According to ML-r²SCAN+rVV10, GaCu5Te4 (I-42m) has a bulk modulus of 70 GPa.
According to ML-r²SCAN+U+rVV10, the (001) facet of MnAlO5B (P2_1/c) has an ionization potential of 7.53 eV.
According to ML-r2SCAN, the (010) facet of MoMgO4 (P-1) (from the bulk band edges) has an ionization potential of 7.75 eV.
According to ML-r2SCAN, SnSc2MgO6 (R-3) (at a temperature of 300 K) has an isotopically pure lattice thermal conductivity of 9.7 W/(m K).